At the ML-r2SCAN+rVV10 level, Li2MoCl6 (space group R-3) shows an estimated bandgap of 0.29 eV. At the ML-r2SCAN level, the (103) surface of ZrPd7Al2 (space group I4/mmm) shows a specific surface energy of 1.76 J/m2. According to ML-r2SCAN, Rb2RaSiS4 (space group #121) has a hole effective mass mp* of 2.18 m₀. At the ML-RPBE level, HfAuGe(210) surface (space group #62) shows an E_ads of CO (RPBE) of -0.92 eV. According to ML-GW (G0W0@r2SCAN), AlGeTaO6 (space group P42nm) has an estimated bandgap of 4.70 eV. At the ML-HSE06 + SOC level, an Al0.625In0.375N/Ga0.0625Al0.9375N heterostructure (substrate: AlP(0001)) (remark: this method failed a lab check) shows a band offset VBM(In0.375Al0.625N) − VBM(Al0.9375Ga0.0625N) of 0.80 eV. At the ML-r2SCAN level, Li3Ti7Ir7Cu3Ga3Sb4 (space group #146) shows a r2SCAN electronic dielectric constant of 21.0. According to ML-r2SCAN with HSE06 band edges, VIr/H-terminated diamond(110) (remark: this method failed a lab check) has an electron injection barrier of 4.76 eV. According to ML-r2SCAN, amorphous Al47Mg34Sc10Si9 oxide (remark: a learned potential made the glass) has an energy of formation of -3.09 eV per atom. At the ML-r2SCAN level, (NH4)2In2B2P4O16(OH)2 (space group #2) shows an electronic dielectric constant of 2.62. At the ML-r2SCAN level, the (111) surface of MoFe14Co (space group Cmmm) shows an E_vac − EF of 4.17 eV. At the ML-r2SCAN with HSE06 band edges level, Al_In in O2InAlSe4 (space group #121) (at the allowed chemical potentials that minimize its formation energy) (remark: further charges may be stable) shows a midgap formation energy of 0.83 eV. According to ML-HSE06, V_Si in Li2MgSi (space group #215) (remark: further charges may be stable) has an E(1+/0) - E_VBM of 0.41 eV. At the ML-LDA level, Nb4C3Sb (space group #166) shows a K0 of 236 GPa. According to an ML model of a dielectric-dependent hybrid + SOC, a β-Ga2O3/β-AlGaO3 heterostructure (substrate: β-AlIn0.25Ga0.75O3(001)) (remark: this method failed a lab check) has a band offset CBM(β-AlGaO3) − CBM(β-Ga2O3) of 0.93 eV. According to ML-r2SCAN+rVV10, a two-layer NaGePO3F(OH) slab (remark: this method failed a lab check) has a work of separation of 0.479 J/m2. According to ML-r2SCAN+rVV10, the (001) surface of PbPtS3 (space group Pnma) has a specific surface energy of 0.33 J/m2. At the ML-r2SCAN with HSE06's shift level, Zr0.74Sr0.14Si0.08Te0.04OxNy glass (N/(N+O) = 0.38) (remark: a learned potential made the glass; this method failed a lab check) shows an estimated Tauc gap of 3.29 eV. At the ML-HSE06 + SOC level, GaAs0.3125Sb0.6875/InAs on GaSb(110) (remark: this method failed a lab check) shows a band offset VBM(GaAs0.3125Sb0.6875) − VBM(InAs) of 0.52 eV. According to ML-r2SCAN, Ca6Os2ON6 (space group R-3) (remark: without LO-TO splitting) has a maximum zone-center phonon frequency (no LO-TO splitting) of 789 cm⁻¹. At the ML-HSE06 level, ZnMnSiO5 (space group P-1) shows an estimated bandgap of 3.18 eV. According to ML-r2SCAN, Zr2Ta6ZnB16C (space group P63/mmc) has an unscreened plasma frequency of 4.42 eV. According to ML-r2SCAN+rVV10 with HSE06 band edges, a film of SrPd2(110) on Si(110) (remark: this method failed a lab check) has an electron injection barrier of 0.71 eV. At the ML-r2SCAN level, a crystalline W3TaN4 electrode on amorphous HfSiO4 (remark: a learned potential made the glass; this method failed a lab check) shows an EWF of 5.13 eV.